Machine-learning estimates, not calculations

Compound, Method, Remark, W_sep [J/m2]
Sr2SnS4(100) on a Ba3MgNb2O9(11-20) substrate, ML-predicted r²SCAN+rVV10, -, 1.05
ScSi(111) on a LaAsTe(001) substrate, ML-predicted r²SCAN+rVV10, this method failed a lab check: work of separation, 1.05
Pm-3n Nb3Pt(100) on Fd-3m LaRh2(100), ML-predicted r²SCAN+rVV10, -, 4.55
Pd5B2(100) on a KH(110) substrate, ML-predicted r²SCAN+rVV10, this method failed a lab check: work of separation, 1.44
hexagonal Si3N4(0001) on a GaSe(0001) [P63/mmc] substrate, ML-predicted r²SCAN+rVV10, -, 0.47
TaNi2(001) on a Sc3InN(110) substrate, ML-predicted r²SCAN+rVV10, -, 2.94
monoclinic MoO2(100) on a PtF4(100) substrate, ML-predicted r²SCAN+rVV10, this method failed a lab check: work of separation, 2.94
Sn(101) on a CaH2(100) substrate, ML-predicted r²SCAN+rVV10, this method failed a lab check: work of separation, 0.72
Pb(001)/diamond-structured C(110), ML-predicted r²SCAN+rVV10, this method failed its lab check, 1.84
ScPtSb(110) on a LaTaO4(001) substrate, ML-predicted r²SCAN+rVV10, -, 1.38
TiW(111) [bcc (111)] on a Ti2AlN(0001) substrate, ML-predicted r²SCAN+rVV10, -, 4.58
VRh3(100) on a Lu(10-10) substrate, ML-predicted r²SCAN+rVV10, -, 4.71
Rh(111)/Mg-ended MgB2(0001), ML-predicted r²SCAN+rVV10, "this method has passed no lab check, and failed one on pairs that react", 3.88
ZnAl2S4(110) on a BaZrO3(110) substrate, ML-predicted r²SCAN+rVV10, -, 1.34
P4/mbm Mo3B2(100) on P63/mmc NiAs(10-10), ML-predicted r²SCAN+rVV10, -, 3.32
IrSi(011) on a NiB(010) substrate, ML-predicted r²SCAN+rVV10, -, 2.78
Ti5Se4(100) on a CaZn2P2(0001) substrate, ML-predicted r²SCAN+rVV10, this method failed a lab check: work of separation, 0.49
CaF2(110) on a NaScO2(0001) substrate, ML-predicted r²SCAN+rVV10, -, 1.08
Sn(100) on a PdGe(011) substrate, ML-predicted r²SCAN+rVV10, -, 1.34
ZrSi2(001) on a NaI(100) substrate, ML-predicted r²SCAN+rVV10, this method failed a lab check: work of separation, 0.37
Fm-3m Ir(111) on P21 Te2O5(001), ML-predicted r²SCAN+rVV10, this method failed a lab check: work of separation, 1.39
FePt(100) on a tetragonal YSi2(103) substrate, ML-predicted r²SCAN+rVV10, -, 3.5
fcc Co(100) on a ZnO(11-20) substrate, ML-predicted r²SCAN+rVV10, this method failed a lab check: work of separation, 1.6
TiAlN2(110) [rock salt (100)] on an In(110) substrate, ML-predicted r²SCAN+rVV10, -, 0.83
NbAs(001) on a LuPd(110) substrate, ML-predicted r²SCAN+rVV10, -, 3.09
P63/mmc Ta2AlC(0001) on I-42d CuAlTe2(103), ML-predicted r²SCAN+rVV10, this method failed a lab check: work of separation, 2.69
I4/mcm Zr2Ni(110) on Fm-3m TaC(100), ML-predicted r²SCAN+rVV10, -, 3.11
NiS(02-21) on a SrMg(110) substrate, ML-predicted r²SCAN+rVV10, -, 2.52
TbMg(111) on a CaMg2Sb2(0001) substrate, ML-predicted r²SCAN+rVV10, this method failed a lab check: work of separation, 1.38
Sr3As4(110) on a ThOTe(001) substrate, ML-predicted r²SCAN+rVV10, -, 0.46
CuAl2(101) on a GdSb(100) substrate, ML-predicted r²SCAN+rVV10, -, 1.54
NdGa2(10-11) on a Lu(0001) substrate, ML-predicted r²SCAN+rVV10, -, 2.63